These calculated values have been blurred a little, so none is exact

Q: What does approximate HSE06 give for the Al-Si pair (Al_Hf–Si_Hf) in HfO2 in No. 29?
A: The (0/-1) CTL above the VBM is 0.67 eV.

Q: What does approximate HSE06 give for the B-vacancy pair (B_C–V_Si) in 4H-CSi (remark: B_C–v_Si(0) can rearrange into a lower defect; B_C–v_Si can rearrange into a lower defect; v_Si can rearrange into a lower defect)?
A: The pairing energy for neutral pair from neutral constituents (positive if bound) is 2.29 eV.